Learned estimates of DFT results for real and hypothetical materials.

Q: What does ML-r²SCAN+rVV10 give for Ge0.95Pb0.05O1.95 glass (remark: a learned potential made the glass)?
A: The Young's modulus E is 42.1 GPa.

Q: What does ML-r2SCAN give for B26Co66Sc8 glass (remark: a learned potential made the glass)?
A: The mass density (ρ) is 7.40 g/cm^3.

Q: What does ML-r²SCAN+rVV10 give for bilayer CuC2Se2O6F6 (remark: this method failed a lab check)?
A: The work of separation is 0.202 J m⁻².

Q: What does ML-r²SCAN+rVV10 give for amorphous Al58Ba21Hf12Sr9 oxide (remark: a learned potential made the glass)?
A: The Young's modulus E is 84 GPa.

Task: estimate the ML-r2SCAN result for amorphous Si86Mg14 oxynitride with 24% N (remark: a learned potential made the glass).
Answer: ΔE_f -2.39 eV atom⁻¹

Q: What does ML-r2SCAN give for Nb3Pt on a silicon (110) substrate, with N segregated at the interface?
A: The interfacial energy γ is -0.10 J m⁻².

Q: What does ML-r²SCAN+rVV10 give for a tantalum (110)/bismuth stannate (110) junction (remark: this method failed a lab check)?
A: The work of separation is 3.54 J m⁻².

Q: What does ML-r²SCAN+rVV10 give for Ge0.76B0.14La0.1OxNy glass (N/(N+O) = 0.67) (remark: a learned potential made the glass)?
A: The energy of formation is -0.98 eV atom⁻¹.

Task: estimate the ML-r2SCAN result for the Ru(Tc) alloy at 900 K.
Answer: grain-boundary segregation free energy ΔG_seg -0.10 eV

Q: What does ML-r²SCAN with HSE06 band edges give for V on Al's site in Al2O3 (space group C2/m) (remark: further charges may be stable)?
A: The (0/-1) thermodynamic transition level above the valence band edge is 4.85 eV.

Task: estimate the ML-r2SCAN result for Na3MgF6 (sodium magnesium fluoride) (space group P1, triclinic).
Answer: modulus of elasticity in shear 21.2 GPa

Task: estimate the ML-r²SCAN+rVV10 with HSE06 band edges result for rubidium telluride (110)/aluminum niobate (001).
Answer: barrier height for holes going from Rb2Te to AlNbO4 3.20 eV